Estimates, from a fitted model

# ML-estimated Debye temperature θ_D [kelvin]; ML-estimated thermal conductivity [W/m·K]
AlZnAgAs2S6 240 0.75
LuB2Ir3 380 14.9
BaCe2MnAs2O8 340 1.70
RbVSe2 190 1.48
Au0.94Rh0.06 170 130
Ti0.97Cr0.03Cu2Te3 200 1.64
Er1.632Nb18.768Os5.7Ge3.9 350 8.1
KCa2P5O15 (Pc) 440 1.79